At the ML-r2SCAN meta-GGA level, Ca10Ga15P17 (space group P2/m) (at 300 K) shows an isotopically pure lattice thermal conductivity of 3.9 W/(m K).

According to an ML model of a dielectric-dependent hybrid + SOC, the junction between NaNbO3 and NaNb0.75Sb0.25O3 on a (001) BaSnO3 substrate (remark: this method failed a lab check) has a hole barrier from the first layer into the second of 0.22 eV.

According to ML-DFT (PBEsol), the (102) Ba5Ge3 surface (space group P4/ncc) has a work function of 2.30 eV.

According to ML-r²SCAN+rVV10, the (110) surface of Na2UIn2Si3O13 (space group C2/m) has an ionization potential of 6.56 eV.